Note: every value here is a machine-learned estimate of the named method's result; none was calculated or measured. Some random noise has been added.

ML-predicted r2SCAN meta-GGA puts the dopant segregation energy (positive if the dopant prefers the semiconductor interior to every interface site) for selenium substituting for Si at an interface site in the ZrGe2 (C49)/SiGe(110) stack (remark: an idealized interface) at about -2.2 eV.
Here the segregation energy for the Zn_i defect at the buried interface of a-Al2Mg2O5-covered Si(100) (remark: an idealized interface; a learned potential made the glass) is given by ML-predicted r2SCAN meta-GGA as -0.72 eV.
The predicted segregation energy (best interface site versus semiconductor bulk, negative values favour pile-up) for the beryllium-on-Si substitution at the interface between ZrGe and SiGe(110) (remark: an idealized interface), using ML-predicted r2SCAN meta-GGA, is -1.9 eV.
Applied to one nickel atom in an interstitial position at the interface of SiGe(100) with an overlayer of Be (hcp) (remark: an idealized interface), ML-predicted r2SCAN meta-GGA gives the interface segregation energy (lowest-energy interface site minus semiconductor bulk site) as about -1.99 eV.
The table lists the ML-predicted r2SCAN meta-GGA dopant segregation energy (positive if the dopant prefers the semiconductor interior to every interface site) for nitrogen at an interstitial site at the interface of a-Zr0.9Y0.1O1.95 on Si(100) (remark: an idealized interface; a learned potential made the glass) as -1.49 eV.
If you need the segregation energy per dopant atom for one platinum atom in an interstitial position at the junction of YSn3 and SiGe(100) (remark: an idealized interface), ML-predicted r2SCAN meta-GGA gives -3.24 eV.
